Estimated by a model fitted to DFT

When a complex of titanium on the germanium site and zinc in place of one germanium atom in diamond-cubic Ge [Fd-3m] is calculated with estimated HSE06 (remark: shallow levels aren't counted), the -1/-2 level relative to the VBM is 0.21 eV.

When Pt migration by the vacancy mechanism in NiSi [Pnma] (orthorhombic, on Si's site, paired with a vacancy of Si) is calculated with estimated r2SCAN, the migration barrier is 1.84 eV.

When Cu on the Ga sublattice and In occupying one Ga site on neighbouring sites in β-Ga2O3 is calculated with ML-estimated HSE06 (remark: shallow levels aren't counted), the energy of the +1/0 transition above the valence band top is 0.57 eV.

We ran surrogate HSE06 on the C_Te-Sc_Zn pair in sphalerite ZnTe and found that its binding energy evaluated at the conduction band's bottom is 0.52 eV.